Formula & Space group & System & Theory & Remark & Result \\
\hline
SrLiAl2GaB2N6 & P42/m & - & ML-r2SCAN+rVV10 & - & mean electron effective mass 0.58 electron masses \\
intermetallic BiAu2Ga3 & Immm & - & ML-r²SCAN & - & formation energy -0.08 eV per atom \\
intermetallic Co3Ni3Ir2Rh4 & R3m & - & ML-r²SCAN & - & plasma frequency 4.99 eV \\
ScAuSn (110) (F-43m) grown on AlInAs2 (100) (P-4m2) [zincblende (110)], fit 2 & - & - & ML-r2SCAN+rVV10 & this method failed a lab check & work of separation 1.85 J/m² \\
Mo (110)/CaWO4 (112) interface & - & - & ML-r2SCAN+rVV10 with HSE06 band edges & - & electron barrier 1.14 eV \\
KGa3Si2N6 & P42/mnm & manganese atom occupying a gallium lattice site (MnGa) & ML-HSE & further charges may be stable & transition level above valence band (+1/0) 0.98 eV \\
non-crystalline aluminum scandium hafnium silicon oxide (Al0.66Sc0.14Hf0.14Si0.06O1.6) & - & - & ML-r2SCAN+rVV10 & a learned potential made the glass & formation energy -3.37 eV/atom \\
Sr4FeNbO8 (strontium iron niobium oxide) & Cmmm & - & ML-r2SCAN+U and HSE06 & - & electronic permittivity 4.06 \\